1. quartz-type SiO<sub>2</sub>(0001) covered by NiAl(110): ML-r²SCAN+rVV10 with HSE06 band edges Schottky barrier to the conduction band 2.80 eV